Estimates, from a fitted model

For each compound: ML-estimated Poisson coefficient; ML-estimated formation enthalpy [eV per atom]
Pd₂BrF₉, 0.28, -1.15
Ba₄TmAs₃O₅, 0.27, -2.54
Na₂CN, 0.30, -0.19
Hf0.66Nb0.34Si0.967, 0.23, -0.83
PdLa₃Si₈, 0.26, -0.67
TeSi₂, 0.25, -0.09
Ce2GeO4, 0.30, -3.19
ErDy₂, 0.25, -0.08
Nb₂P₀.₁₆As₀.₈₄C, 0.25, -0.76
Ta₄Ni, 0.32, -0.12
Cs₃HfBi₉S₁₇, 0.27, -0.66
TiN₀.₉₁₂C₀.₀₄₈, 0.22, -1.75
Nb₀.₄Zr₀.₄Ni₆.₃₂W₀.₈₈, 0.31, -0.19
Mg₃Sb₁.₉₉S₀.₀₁, 0.33, -0.49
hexagonal La₂Ni₉Co (P6/mmm), 0.31, -0.25
AgFe₀.₃₈Cu₀.₆₂Sb, 0.35, -0.01
monoclinic Ni₃Ge₄ (C2/m), 0.30, -0.26
Ca₂Se, 0.24, -1.54
GeTeV, 0.22, -0.36
Cu6Sb5, 0.30, -0.03
Ti₃Si₀.₄Ge₀.₆C₂, 0.20, -0.90
SrLi₂, 0.31, -0.02
MnCu₁.₄₅Au₀.₃Sb, 0.37, -0.08
Zr0.25Mo0.75N0.91, 0.29, -0.80
GaAu₁.₈₅Pd₀.₁₅, 0.39, -0.19
BaAl₂Sn₂, 0.28, -0.45
Gd₈TiZn₁₀FeGe₁₃, 0.25, -0.59
K₄FeF₇, 0.30, -2.94
Cu₂Ga₀.₂₃Si₀.₇₇Se₃, 0.30, -0.40
Cu₂SiO₄, 0.29, -1.79
Cs₄Sc₃Ag₂I₁₅, 0.30, -1.40
monoclinic FeC₃ (C2/m), 0.27, 0.28